Calculated results with some random noise added

[approximate HSE06] zinc-blende ZnSe, In_Zn-V_Se pair: complex binding energy, In_Zn(+1) + v_Se(0) + 2 e⁻ → In_Zn–v_Se(-1) = 1.57 eV
[approximate HSE06] c-Si, Ge_Si-N_Si pair: binding energy (positive if they attract) (Fermi level at the valence band's top) = -0.09 eV
[approximate HSE06] β-Ga2O3 [C2/m], Ca at a site normally held by Ga and the O monovacancy on neighbouring sites: binding energy (positive if they attract) (Ca_Ga(+1) + v_O(+2) → Ca_Ga–v_O(+3)) = 0.44 eV
[approximate HSE06] β-Si3N4, nearest-neighbor pair of C substituting for N and a B atom occupying a Si site: binding energy of the complex formed via B_Si(-1) + C_N(-1) → B_Si–C_N(-2) = -0.68 eV
[approximate HSE06] wurtzite ZnO, Ga occupying one Zn site adjacent to Sn on the Zn sublattice: pair binding energy at total charge +3 = -0.98 eV
[approximate HSE06] zinc-blende GaAs [F-43m], Zn_Ga substitutional defect paired with As occupying one Ga site at nearest-neighbour distance: binding energy associated with As_Ga(+2) + Zn_Ga(-1) → As_Ga–Zn_Ga(+1) = 0.41 eV
[approximate HSE06] 2H-WSe2, Cl substituting for Se paired with a vacant Se site at nearest-neighbour distance: neutral complex dissociation energy = 0.98 eV
[approximate HSE06] rutile TiO2, Mg on the Ti sublattice next to the Ga_Ti substitutional defect (remark: sensitive to the host's soft mode): complex binding energy, Ga_Ti(-1) + Mg_Ti(-2) → Ga_Ti–Mg_Ti(-3) = 0.35 eV